Properties predicted by machine learning

amorphous POxNy (N/(N+O) = 0.5)
functional: ML-r²SCAN+rVV10
remark: a learned potential made the glass
mass density ρm: 3.02 g/cm³

amorphous Sb41Se54Si5
functional: ML-r²SCAN+rVV10
remark: a learned potential made the glass
mass density ρm: 5.04 g/cm³

amorphous Ti45Mg33Ca22 oxynitride with 10% N
functional: ML-r²SCAN+rVV10
remark: a learned potential made the glass
mass density ρm: 3.44 g/cm³

amorphous Sn30Te47Se23
functional: ML-r²SCAN+rVV10
remark: a learned potential made the glass
mass density ρm: 5.67 g/cm³

amorphous Ti41W21Ta38
functional: ML-DFT-r2SCAN
remark: a learned potential made the glass
mass density ρm: 12.15 g/cm³

Hf6Ni73Ta21 glass
functional: ML-DFT-r2SCAN
remark: a learned potential made the glass
mass density ρm: 12.07 g/cm³

amorphous HfO2-BaO-P2O5-ZrO2 (24.3 mol% BaO, 14.4 mol% ZrO2 and 10.5 mol% P2O5, balance HfO2)
functional: ML-r²SCAN+rVV10
remark: a learned potential made the glass
mass density ρm: 6.36 g/cm³

amorphous Ti0.69Zr0.31OxNy (N/(N+O) = 0.24)
functional: ML-r²SCAN+rVV10
remark: a learned potential made the glass
mass density ρm: 4.62 g/cm³

Ca8Co11Fe81 glass
functional: ML-DFT-r2SCAN
remark: a learned potential made the glass
mass density ρm: 6.83 g/cm³

amorphous Fe50Al42Y8 oxide
functional: ML-r²SCAN+rVV10
remark: a learned potential made the glass
mass density ρm: 4.33 g/cm³

amorphous Al2O3-TeO2-ZrO2-Ta2O5 (31.1 mol% ZrO2, 25.7 mol% Al2O3 and 9.5 mol% Ta2O5, balance TeO2)
functional: ML-r²SCAN+rVV10
remark: a learned potential made the glass
mass density ρm: 5.19 g/cm³

amorphous SiO2-BaO-Y2O3 (40.8 mol% BaO and 4.7 mol% Y2O3, balance SiO2)
functional: ML-r²SCAN+rVV10
remark: a learned potential made the glass
mass density ρm: 4.12 g/cm³

amorphous Ge19Se60Si21
functional: ML-r²SCAN+rVV10
remark: a learned potential made the glass
mass density ρm: 3.81 g/cm³

amorphous Al2O3-La2O3-HfO2 (29.5 mol% Al2O3 and 25.6 mol% La2O3, balance HfO2)
functional: ML-r²SCAN+rVV10
remark: a learned potential made the glass
mass density ρm: 6.25 g/cm³

amorphous Si63Ta37
functional: ML-DFT-r2SCAN
remark: a learned potential made the glass
mass density ρm: 9.38 g/cm³

Co72P7Y21 glass
functional: ML-DFT-r2SCAN
remark: a learned potential made the glass
mass density ρm: 7.05 g/cm³

amorphous In0.62Sn0.29Ga0.09O1.645
functional: ML-r²SCAN+rVV10
remark: a learned potential made the glass
mass density ρm: 6.68 g/cm³

amorphous HfO2-TeO2-La2O3 (29.7 mol% TeO2 and 14.3 mol% La2O3, balance HfO2)
functional: ML-r²SCAN+rVV10
remark: a learned potential made the glass
mass density ρm: 7.26 g/cm³

amorphous Mg82Al18 oxynitride with 76% N
functional: ML-r²SCAN+rVV10
remark: a learned potential made the glass
mass density ρm: 2.77 g/cm³

amorphous Ta2O5-TiO2-ZrO2 (35.1 mol% TiO2 and 12.2 mol% ZrO2, balance Ta2O5)
functional: ML-r²SCAN+rVV10
remark: a learned potential made the glass
mass density ρm: 6.77 g/cm³

amorphous Si0.9Zr0.07B0.03O1.985
functional: ML-r²SCAN+rVV10
remark: a learned potential made the glass
mass density ρm: 2.38 g/cm³

amorphous Co70B15Ga15
functional: ML-DFT-r2SCAN
remark: a learned potential made the glass
mass density ρm: 8.40 g/cm³

B14Fe65Ga7Ta14 glass
functional: ML-DFT-r2SCAN
remark: a learned potential made the glass
mass density ρm: 9.45 g/cm³

amorphous Te0.79Sr0.1Ba0.07Ca0.04OxNy (N/(N+O) = 0.29)
functional: ML-r²SCAN+rVV10
remark: a learned potential made the glass
mass density ρm: 5.19 g/cm³

amorphous Ti57In33B10 oxide
functional: ML-r²SCAN+rVV10
remark: a learned potential made the glass
mass density ρm: 4.80 g/cm³

amorphous SnO2-GeO2-ZnO-In2O3 (25.5 mol% GeO2, 24.5 mol% ZnO and 2 mol% In2O3, balance SnO2)
functional: ML-r²SCAN+rVV10
remark: a learned potential made the glass
mass density ρm: 5.88 g/cm³

amorphous Sb31Ge4Se65
functional: ML-r²SCAN+rVV10
remark: a learned potential made the glass
mass density ρm: 5.04 g/cm³

amorphous Na2O/B2O3-doped SiO2 (14.4 mol% Na2O and 5.4 mol% B2O3)
functional: ML-r²SCAN+rVV10
remark: a learned potential made the glass
mass density ρm: 2.26 g/cm³

amorphous Co33Fe25Ta20Nb22
functional: ML-DFT-r2SCAN
remark: a learned potential made the glass
mass density ρm: 10.72 g/cm³

amorphous Se56Te11Y33
functional: ML-r²SCAN+rVV10
remark: a learned potential made the glass
mass density ρm: 5.23 g/cm³

amorphous ZnO-SiO2-ZrO2-In2O3 (27.6 mol% SiO2, 23.2 mol% ZrO2 and 10.5 mol% In2O3, balance ZnO)
functional: ML-r²SCAN+rVV10
remark: a learned potential made the glass
mass density ρm: 4.94 g/cm³

amorphous Ga13Ge7Te80
functional: ML-r²SCAN+rVV10
remark: a learned potential made the glass
mass density ρm: 5.50 g/cm³